{"formula": "Sc5Fe2Pt5", "sg": "C2/m", "xc": "ML-DFT (r2SCAN)", "imaginary part of the dielectric constant due to interband transitions at 1.5 eV": 24.6}